Estimates for ideal, clean interfaces

Formula  Method  Remark  Work of separation [J/m²]
perovskite LaLuO₃(100) with a hexagonal Zr₅Si₃(101̄0) overlayer  ML-r²SCAN+rVV10  this method failed a lab check: work of separation  2.21